None of the values below was calculated or measured; each is a machine-learned estimate of what the named method would yield. Some random noise has been added.

We report the ML-estimated r2SCAN+rVV10 work of separation (relaxed, with the impurity staying on whichever surface gives the lower energy) for the Cu(111)/molybdenum disilicide-type WSi2(001) interface with an amount of Cr equivalent to 3/4 ML (remark: this method has passed no lab check, and failed one on pairs that react) as 3.9 J/m².
With the ML-estimated r2SCAN functional, the interfacial work of separation for Pb(111) on Hf-ended HfB2(0001) (aluminium diboride structure) with H at a dose of 5.2e14 cm^-2 where the two meet (remark: not checked against measurements) works out to 1.7 J/m2.
Result for Au(111) on rock salt-type TiN(001) with a sheet density of 2.2e14 Cr atoms per cm² where the two meet (remark: not checked against measurements), ML-estimated r2SCAN level, relaxed separation energy per unit area: about 1.3 J/m².
The ML-estimated r2SCAN+rVV10 value of the work of adhesion (energy per area to part the interface into relaxed surfaces, leaving the impurity where the energy is lower) for the Sb(0001)-on-CuAl2-type Ta2Si(101) interface carrying 3.1 atoms of O per square nanometre (remark: this method has passed no lab check, and failed one on pairs that react) is 1.3 J/m².
With ML-estimated r2SCAN, the relaxed adhesion energy (work per area to split the interface, minimized over which surface keeps the impurity) for the W(110)-on-RhSi(001) (FeSi structure) interface carrying 1/4 ML of S (remark: not checked against measurements) is 1.6 J/m2.
The ML-estimated r2SCAN work of separation (relaxed separated slabs minus the joined interface, per unit area, with the impurity on its preferred side) for the Pd(111)/KTaO3(110) (cubic perovskite structure) junction incorporating Ti at an areal density of 5.9 nm^-2 (remark: not checked against measurements) is about 1.2 J/m².
In the ML-estimated r2SCAN description of Zn(0001) bonded to MoSi2(110) (molybdenum disilicide structure) with B at an areal density of 4.2 nm^-2 in between (remark: not checked against measurements), the relaxed separation energy per unit area is 1.76 J/m2.
Our ML-estimated r2SCAN+rVV10 estimate of the relaxed work of separation (impurity left on the energetically preferred surface) for the K(110)-on-MoC(10-11) (tungsten carbide structure) interface carrying an amount of Zr equivalent to 2.83 ML (remark: this method has passed no lab check, and failed one on pairs that react) is 0.80 J/m2.
ML-estimated r2SCAN+rVV10 puts the relaxed adhesion energy (work per area to split the interface, minimized over which surface keeps the impurity) for the V(110)/bixbyite-type Y2O3(110) boundary decorated with Mg at a dose of 1.0e15 cm^-2 (remark: this method failed a lab check: a work of adhesion's change between two substrates) at 1.31 J/m².
Within ML-estimated r2SCAN+rVV10, the work of separation (relaxed, with the impurity staying on whichever surface gives the lower energy) for the interface between Pd(111) and Al-ended γ-LiAlO2-type LiAlO2(101) containing 6.0 B atoms per square nanometre (remark: this method failed a lab check: a work of adhesion's change between two substrates) comes to about 1.2 J/m2.
[ML-estimated r2SCAN+rVV10] The relaxed separation energy per unit area for the Mo(110)-on-Si-ended FeSi-type CoSi(111) interface carrying H at a coverage of 3/4 ML (remark: this method has passed no lab check, and failed one on pairs that react) is about 3.07 J/m2.
Next is a film of In(101) on Ta-ended tungsten carbide-type TaN(0001) with S at an areal density of 4.5 nm^-2 at the interface (remark: not checked against measurements), where ML-estimated r2SCAN puts the impurity-modified work of separation at 1.7 J/m².
The ML-estimated r2SCAN+rVV10 result for the separation energy per unit area (after relaxation, impurity kept on the side that minimizes the energy) of Pt(111) on Ga-ended 211 MAX-type Ti2GaC(0001) with 1.4e15 Mn atoms per square centimetre where the two meet (remark: this method has passed no lab check, and failed one on pairs that react) is 4.9 J/m².
